Read every value below as a machine-learned estimate of what the stated method would give, not as a calculation or measurement. Some random noise has been added.

The predicted neutral-pair binding energy (positive when the pair is more stable than its separate neutral parts) for a defect pair in WSe$_2$ monolayer with Cd substituting for W next to substitutional Cl on the Se site, using ML-predicted HSE06, is about 2.3 eV.
The ML-predicted r2SCAN+rVV10 result for the work of separation of Pd(001) on ZrO$_2$(110) (polar orthorhombic hafnia structure) with C at 1/3 monolayer coverage trapped beneath the film (remark: this method failed a lab check: a work of adhesion's change between two substrates) is 1.6 J m-2.
The table lists the ML-predicted r²SCAN bulk-to-interface transfer energy (dopant energy at the best interface site minus that in the semiconductor) for vanadium at an interstitial site in the interfacial region of Zr$_3$In/Si(100) (remark: an idealized interface) as about -2.2 eV.
The table lists the ML-predicted HSE06 complex binding energy (positive means attraction) for neutral pair from neutral constituents for a nearest-neighbor Ba_Ge–Ba_Si pair in zinc-blende SiGe (No. 216, an ordered alloy) as about 2.1 eV.
The short answer is that the ML-predicted r²SCAN relaxed adhesion energy (work per area to split the interface, minimized over which surface keeps the impurity) for the W(110)/B-ended Mo$_2$B(001) (CuAl2 type) interface after the addition of 4.9 atoms/nm² of Zr (remark: not checked against measurements) is about 2.5 J m-2.
Density functional theory with ML-predicted HSE06 puts the Eb (neutral pair from neutral constituents, energy cost of separating the pair) for the F-Cr pair (F_i–Cr_Si) in Si-I at 1.15 eV.
With ML-predicted HSE06, the incremental interstitial binding energy for the defect in α-germanium made by adding the Mo interstitial to a vacancy decorated with four B on adjacent substitutional sites (remark: all defects neutral) is about 4.48 eV.
With the ML-predicted r2SCAN+rVV10 functional, the interfacial work of separation for the Cr(110)-on-Ta-ended TaN(0001) (tungsten carbide structure) interface carrying an amount of S equivalent to 1/4 ML (remark: this method has passed no lab check, and failed one on pairs that react) works out to 3.1 J m-2.
ML-predicted HSE06 predicts the binding energy of the complex for neutral defects (positive = bound) for a vacancy of C next to interstitial Co in 3C-SiC (F-43m) to be about 4.8 eV.
At the ML-predicted r2SCAN+rVV10 level, the work of separation after relaxation for Li$_2$SiO$_3$(100) (lithium metasilicate type) covered first with Zr at an areal density of 4.7 nm^-2 and then with Ir(001) (remark: this method failed a lab check: a work of adhesion's change between two substrates) is 2.0 J m-2.
The short answer is that the ML-predicted HSE06 total binding energy (energy released on assembling the neutral cluster from isolated neutral defects) for a complex of one vacancy and one Zn and one C on adjoining lattice sites in diamond-cubic Ge (Fd-3m) is about 0.7 eV.
For the Cu(001)-on-V-ended V$_2$AlC(0001) (211 MAX type) interface carrying a sheet density of 2.0e14 S atoms per cm² (remark: this method has passed no lab check, and failed one on pairs that react), we find the ML-predicted r2SCAN+rVV10 relaxed separation energy per unit area to be 3.3 J m-2.
